1. Ba2 Bi1 O6 Yb1 (2-1-13) (space group No. 148), from the bulk band edges: ML-r2SCAN+U VBM depth below vacuum 5.82 eV
2. amorphous aluminum zirconium hafnium niobium oxide (Zr/(Al+Zr+Hf+Nb) = 0.08, Hf/(Al+Zr+Hf+Nb) = 0.07, Nb/(Al+Zr+Hf+Nb) = 0.04): ML-DFT (r2SCAN) (remark: a learned potential made the glass) zero-frequency dielectric constant 11.0
3. CuZn (110)/ML SnS2 junction: ML-r2SCAN+rVV10 energy per unit area to separate the interface into unrelaxed slabs 4.73 J/m2
4. Al1 In2 P3 (space group No. 119), Vac_P×, phosphorus chemical potential at its upper limit: ML-r2SCAN+rVV10 formation energy 3.18 eV
5. SrZn5 (space group P6/mmm), (10-13) surface: ML-RPBE C adsorption energy (RPBE) 3.12 eV
6. Pt2 Ta1 Zn1 (space group No. 123), Vac_Zn×, zinc chemical potential at its upper limit: ML-DFT (r2SCAN) formation energy 1.51 eV
7. Al4 Ca9 Sb16 Sc4 Sr3 (100) (space group No. 4), from the bulk band edges: ML-hybrid DFT (HSE06) VBM depth below vacuum 4.08 eV
8. ScSe deposited on SiGe (001): ML-r2SCAN with HSE06 band edges (remark: this method failed a lab check) Schottky barrier height for electrons 0.68 eV
9. B1 Ir1 Mg1 Ni2 (space group No. 123): ML-DFT (r2SCAN) bulk modulus 191 GPa
10. La3In deposited on AlN (10-10): ML-DFT (r2SCAN) interfacial energy σ 1.09 J/m2
11. Na1 P2 S6 Sb1 (space group No. 4): ML-r2SCAN+rVV10 E_f -0.52 eV/atom
12. La3MnInSe7 (space group P63): ML-r2SCAN and HSE06 static dielectric constant 18.7
13. CaV2Ru3 (space group P4/mmm): ML-r2SCAN+rVV10 estimated energy gap 0.00 eV
14. Hf1 Sb2 Ta1 Te2 (space group No. 44): ML-hybrid DFT (HSE06) estimated energy gap 0.00 eV
15. Ge2Ag2Zn3 (space group C2/m): ML-DFT (r2SCAN) bulk modulus 81 GPa
16. cubic Ca (100)/orthorhombic LaYO3 (100) interface: ML-r2SCAN+rVV10 (remark: this method failed a lab check) work of separation (WoS) 1.06 J/m2